These calculated values have been blurred a little, so none is exact.

With exchange and correlation described by approximate HSE06, the binding energy of the complex for $\mathrm{N_{B}}$[0] + $\mathrm{Si_{B}}$[+] ⇌ ($\mathrm{N_{B}}$-$\mathrm{Si_{B}}$)[+] (positive if bound) for the complex formed by a nitrogen-on-boron antisite and a silicon atom occupying a boron lattice site ($\mathrm{N_{B}}$–$\mathrm{Si_{B}}$) in hexagonal BN is about 0.22 eV.
The approximate HSE06 value of the (+/-) level's depth below the conduction band minimum for Si on Al's site next to interstitial O in alpha-Al2O3 (R-3c) is 4.1 eV.
For a Σ = 5 (210) grain boundary in iridium with a substitutional Cl solute occupying the roomy site, approximate HSE06 (Ansatz, on a learned potential's structure, coarse mesh) gives the ΔE$_{seg}$ per defect as -2.5 eV.
In approximate r2SCAN+rVV10 with HSE06 band edges, the conduction band offset E$_{c}$(GeH) − E$_{c}$(PtTeSe) associated with GeH on PtTeSe is about 1.68 eV.
